Surrogate-model predictions for possibly hypothetical materials (not simulated directly)

ML-r2SCAN+rVV10 predicts that a film of monoclinic MgV2O6(001) on hexagonal WC(10-10) (remark: this method failed a lab check) has a work of separation per unit area of 1.02 J m⁻².